Machine-learning estimates, not calculations

According to ML-r2SCAN+rVV10, Fm-3m BaO(100) on P4/nmm AgLaOS(001) has a work of separation of 1.5 J/m2.

At the ML-r2SCAN+rVV10 level, titanium nitride (001)/α-cristobalite-type silica (111) (remark: this method failed a lab check: a work of adhesion's change between two substrates) shows a work of separation of 1.5 J/m2.

At the ML-r2SCAN+rVV10 level, I4/mmm molybdenum disilicide (001) on a P4_2/nmc Nb4O5 (100) substrate shows a work of separation of 3.7 J/m2.

According to ML-r2SCAN+rVV10, Pnma Pt3Ge2 (001) on an I4/mcm Cr5B3 (112) substrate has a work of separation of 3.3 J/m2.